According to an ML model of a dielectric-dependent hybrid + spin-orbit coupling, the KTa0.75Nb0.25O3/BaSnO3 heterojunction, strained to KTaO3 (001) (remark: this method failed a lab check) has a hole barrier from the first layer into the second of 0.36 eV. According to ML-DFT-r2SCAN, a Mn3Pt electrode on a-HfO2 (remark: a learned potential made the glass; this method failed a lab check) has an effective work function of 4.29 eV. At the ML-r2SCAN+rVV10 level, CsRbPdBr4 (Pmmm) shows an energy of formation of -1.37 eV/atom. According to ML-DFT-r2SCAN, Rh4PdPt5 (P4/mmm) has a shear modulus of 100 GPa. At the ML-r2SCAN+U level, Ba3TiO5 (P4/ncc) shows a bulk modulus of 65 GPa. According to ML-r2SCAN+rVV10 on a learned potential's paths, Ga_i diffusion in gallium phosphide (F-43m) (ion charge: 3, path: the easiest) has a migration barrier of 0.89 eV. According to ML-r2SCAN+rVV10 with HSE06 band edges, the HfTe2/1L GeS junction (remark: this method failed a lab check) has an electron barrier of 1.72 eV. According to ML-r2SCAN+rVV10, Zn4BeGa2O8 (I-4m2) has a bulk modulus of 167 GPa.